Estimates, from a fitted model

Correction: the ML-estimated bandgap of Sb₁.₉₇P₀.₀₃O₃ is 3.51 eV.

Correction: the ML-estimated mean atomic volume of hexagonal Ga₃BaK₃B₁₂S₁₂I (No. 182) is 21.4 Å^3.

Correction: the ML-estimated high-frequency permittivity of Pb₂SCl₀.₁O₄F₁.₉ is 3.74.

Correction: the ML-estimated bandgap of Co3Ga2Se2 (R-3m) is 0.79 eV.